Q: What does ML-r2SCAN+rVV10 give for a film of GdFeO3-type SrRuO3 (100) on cubic CdS (110) (remark: this method failed a lab check)?
A: The W_sep is 1.20 J/m².

Task: estimate the ML-r2SCAN+rVV10 result for a film of tetragonal AlInP2 (112) [zincblende (110)] on β-SiB3 (110) (remark: this method failed a lab check).
Answer: W_sep 1.92 J/m²

Task: estimate the ML-r2SCAN+rVV10 result for a film of tetragonal Ca4As2O (001) on tetragonal Zn3P2 (001) (remark: this method failed a lab check).
Answer: W_sep 0.97 J/m²

Q: What does ML-r2SCAN+rVV10 give for a film of hexagonal K3Sb (0001) on trigonal SrMg2N2 (0001) (remark: this method failed a lab check)?
A: The W_sep is 0.35 J/m².

Q: What does ML-r2SCAN+rVV10 give for a film of hexagonal CuI (10-10) on orthorhombic TlAgTe (100), coincidence cell 2 (remark: this method failed a lab check)?
A: The W_sep is 0.39 J/m².

Q: What does ML-r2SCAN+rVV10 give for a film of SnSe (010) (Cmcm) on cubic SrTiO3 (100) (remark: this method failed a lab check)?
A: The W_sep is 0.56 J/m².

Q: What does ML-r2SCAN+rVV10 give for a film of tetragonal SnO (001) on orthorhombic TiSi (110) (remark: this method failed a lab check)?
A: The W_sep is 0.94 J/m².

Q: What does ML-r2SCAN+rVV10 give for a film of triclinic Ca2V2O7 (101) on trigonal SiO2 (01-11) (remark: this method failed a lab check)?
A: The W_sep is 1.58 J/m².

Q: What does ML-r2SCAN+rVV10 give for Pna21 CdP2(100) on P-3m1 La2O3(0001) (remark: this method failed a lab check)?
A: The W_sep is 0.70 J/m².

Q: What does ML-r2SCAN+rVV10 give for a film of FeSi-type PdGa (111) on CaF2-type NiSi2 (111) (remark: this method failed a lab check)?
A: The W_sep is 2.63 J/m².

Q: What does ML-r2SCAN+rVV10 give for Fm-3m ZrO2(111) on P42/mnm SnO2(110) (remark: this method failed a lab check)?
A: The W_sep is 1.62 J/m².

Q: What does ML-r2SCAN+rVV10 give for a film of rhombohedral BaTiO3 (11-20) on orthorhombic CaBr2 (010) (remark: this method failed a lab check)?
A: The W_sep is 0.86 J/m².

Q: What does ML-r2SCAN+rVV10 give for a film of MgCu2-type YPt2 (100) on triclinic HfZrO4 (001) [baddeleyite (001)] (remark: this method failed a lab check)?
A: The W_sep is 2.20 J/m².

Task: estimate the ML-r2SCAN+rVV10 result for a film of cubic Rb2Te (110) on trigonal B2O3 (01-11) (remark: this method failed a lab check).
Answer: W_sep 0.42 J/m²

Q: What does ML-r2SCAN+rVV10 give for Fm-3m Rb2O(111) on Fm-3m Cu(111) (remark: this method failed a lab check)?
A: The W_sep is 0.59 J/m².

Task: estimate the ML-r2SCAN+rVV10 result for a film of cubic LiCl (100) on rhombohedral Al2O3 (01-12) (remark: this method failed a lab check).
Answer: W_sep 0.90 J/m²

Q: What does ML-r2SCAN+rVV10 give for a film of cubic GaSb (110) on Ge2CN4 (100) (Aea2) (remark: this method failed a lab check)?
A: The W_sep is 0.84 J/m².

Q: What does ML-r2SCAN+rVV10 give for P4/nmm WO3(001) on C2/m HgCdO2(11-1) (remark: this method failed a lab check)?
A: The W_sep is 0.51 J/m².

Task: estimate the ML-r2SCAN+rVV10 result for Pmmn Ag3Sn(001) on Imma NiFe2O4(100) [spinel (110)] (remark: this method failed a lab check).
Answer: W_sep 1.32 J/m²

Q: What does ML-r2SCAN+rVV10 give for P-4m2 AlGaAs2(001) [zincblende (100)] on Pbca ZnAs(001) (remark: this method failed a lab check)?
A: The W_sep is 0.86 J/m².

Q: What does ML-r2SCAN+rVV10 give for a film of SnSe (010) (Cmcm) on cubic AlP (110) (remark: this method failed a lab check)?
A: The W_sep is 0.51 J/m².

Task: estimate the ML-r2SCAN+rVV10 result for a film of TaN (10-10) (P-6m2) on trigonal Ag2F (01-11) (remark: this method failed a lab check).
Answer: W_sep 1.36 J/m²

Task: estimate the ML-r2SCAN+rVV10 result for a film of cubic antiperovskite Na3OCl (110) on monoclinic TaON (100) (remark: this method failed a lab check).
Answer: W_sep 0.66 J/m²

Task: estimate the ML-r2SCAN+rVV10 result for a film of hexagonal TiB2 (0001) on hexagonal Pr (0001) (remark: this method failed a lab check).
Answer: W_sep 4.78 J/m²